Values estimated by a neural network (not simulated directly).

BL MgGa$_2$Se$_4$; ML-r²SCAN+rVV10 (remark: this method failed a lab check); interlayer separation energy 0.246 J m-2
BL Ta$_2$PtS$_6$; ML-r²SCAN+rVV10 (remark: this method failed a lab check); interlayer separation energy 0.342 J m-2
BL MgBr$_2$; ML-r²SCAN+rVV10 (remark: this method failed a lab check); interlayer separation energy 0.175 J m-2
BL GeAsSe$_3$; ML-r²SCAN+rVV10 (remark: this method failed a lab check); interlayer separation energy 0.298 J m-2
bilayer PbP2S6; ML-r²SCAN+rVV10 (remark: this method failed a lab check); interlayer separation energy 0.232 J m-2
BL NaSbO$_2$; ML-r²SCAN+rVV10 (remark: this method failed a lab check); interlayer separation energy 0.317 J m-2
BL Bi$_2$AsS$_2$; ML-r²SCAN+rVV10 (remark: this method failed a lab check); interlayer separation energy 0.365 J m-2
BL GaTe; ML-r²SCAN+rVV10 (remark: this method failed a lab check); interlayer separation energy 0.232 J m-2
bilayer Th3SnTe6; ML-r²SCAN+rVV10 (remark: this method failed a lab check); interlayer separation energy 0.287 J m-2
BL Ta$_2$ZrS$_6$; ML-r²SCAN+rVV10 (remark: this method failed a lab check); interlayer separation energy 0.329 J m-2
bilayer Ni2PTe2; ML-r²SCAN+rVV10 (remark: this method failed a lab check); interlayer separation energy 0.361 J m-2
BL NbTe$_4$I; ML-r²SCAN+rVV10 (remark: this method failed a lab check); interlayer separation energy 0.284 J m-2
bilayer RhAs; ML-r²SCAN+rVV10 (remark: this method failed a lab check); interlayer separation energy 0.542 J m-2
BL IrNiTe$_4$; ML-r²SCAN+rVV10 (remark: this method failed a lab check); interlayer separation energy 0.747 J m-2
BL BiPSe$_4$; ML-r²SCAN+rVV10 (remark: this method failed a lab check); interlayer separation energy 0.250 J m-2
BL CuCl(OH); ML-r²SCAN+rVV10 (remark: this method failed a lab check); interlayer separation energy 0.449 J m-2